# A fitted model's guesses for known or invented materials

CeO2 (111) (fluorite type) with a Rh (111) overlayer / ML-r2SCAN+rVV10 with HSE06 band edges / electron barrier height 0.90 eV
RuSc3Y3Ba3O14 in P-1 / ML-HSE / predicted band gap 2.11 eV
CuMo3 (111) surface in Pm-3n / ML-r²SCAN / surface formation energy 2.92 J/m^2
ZnGeP2 in I-42d, Zn on the Ge site (ZnGe) / ML-r2SCAN with HSE06 band edges (remark: further charges may be stable) / (0/-) charge transition level above the VBM 0.10 eV